{"compound": "Ba1 Er1 F13 Sb2 Sr1", "space_group": "C2", "method": "ML-r2SCAN+rVV10", "remark": "4f levels left out", "predicted a_V (lowest direct gap) [eV]": 1.06}
{"compound": "Na2CsAsSe4", "space_group": "I-4", "method": "ML-r2SCAN+rVV10", "electron effective mass in the ab plane [mₑ]": 0.82}
{"compound": "6H-Ba3LuRu2O9", "method": "ML-r2SCAN", "C12 [GPa]": 88}
{"compound": "Ir1 Si1 V1 (311) surface", "space_group": "F-43m", "system": "from the bulk band edges", "method": "ML-HSE06", "E_vac − E_CBM [eV]": 3.93}
{"compound": "Ge3 H6 N10 O4 Rb2", "space_group": "P-1", "method": "ML-r2SCAN+rVV10 shifted to the HSE06 gap", "V-number": 43.1}
{"compound": "Ir3 Se21 V4 Y18", "space_group": "Pm", "method": "ML-r2SCAN+rVV10", "charge-current spin polarization P_j [%]": -23}
{"compound": "Ag1 Cu5 In1", "space_group": "P4/mmm", "method": "ML-r2SCAN", "imaginary dielectric function ε_2 (interband only) at 1.5 eV": 7.2}
{"compound": "Ba5Te4S", "space_group": "Immm", "method": "ML-r2SCAN+rVV10", "energy difference between the first and second conduction bands [eV]": 0.06}